Estimates, from a fitted model

# ML-estimated Debye temperature [kelvin]; ML-estimated thermal conductivity [W m⁻¹ K⁻¹]; ML-estimated linear coefficient of thermal expansion [10⁻⁶ K⁻¹]
Ta2V2.79Si1.21 | 388 14 7.2
PtErSi3 | 351 18 10.2
TaYbB3 | 469 26 6.9
Zn2CoBa2As2O2 | 249 1.8 15.1
Ce0.7Pr0.3Pd2Zn3 | 258 21 15.5
SnCu2BaSe2O2 | 241 1.1 13.6
ZnYSeO | 285 2.9 13.1
NiGa5Lu [No. 123] | 315 38 15.5